Rough figures, taken from calculations and perturbed at random

approximate HSE06 run on Ge, gallium–indium defect pair (Ga_Ge–In_Ge) finished: (0/-) thermodynamic transition level below the conduction band edge = 0.77 eV
approximate HSE06 run on 4H-SiC, arsenic–vacancy defect pair (As_Si–V_Si) (remark: As_Si–v_Si(0) can rearrange into a lower defect; As_Si–v_Si can rearrange into a lower defect) finished: (0/-) thermodynamic transition level below the conduction band edge = 0.96 eV